Learned estimates of DFT results for possibly hypothetical materials (not simulated directly).

Calculations on BaPbRb$_{2}$Sb$_{2}$ (Pmc2$_{1}$) with ML-DFT (r2SCAN) yield an electronic permittivity of 10.
Calculations on As$_{2}$HoLu$_{2}$PS$_{12}$ (P-1) with ML-DFT (r2SCAN) yield an electronic permittivity by r2SCAN of 5.3.
With ML-DFT (r2SCAN), we obtain for Cl$_{9}$Li$_{2}$MgNaYb$_{2}$ (Imma) an electronic permittivity of 3.1.
With ML-hybrid DFT (HSE06), we obtain for O$_{6}$Pb$_{3}$S (Cmcm) an electronic permittivity of 3.9.
Calculations on Ca$_{4}$Fe$_{6}$O$_{16}$W (I-4) with ML-DFT (r2SCAN) yield an electronic permittivity of 4.5.
With ML-hybrid DFT (HSE06), we obtain for CaLiMoO$_{6}$Y (Pc) an electronic permittivity of 4.2.
With ML-hybrid DFT (HSE06), we obtain for O$_{6}$ThZr$_{2}$ (P2$_{1}$/c) an electronic permittivity of 4.4.
With ML-r2SCAN+U and HSE06, we obtain for BiInNi$_{2}$O$_{6}$ (R3) an electronic permittivity of 5.3.